Calculated results with some random noise added

Within approximate HSE06, a vacancy of Hf next to a vacancy of O in HfO2 [Pca21] (remark: the host may rearrange around v_Hf–v_O(0)) is found to have a transition level above valence band (0/-2) of 1.12 eV.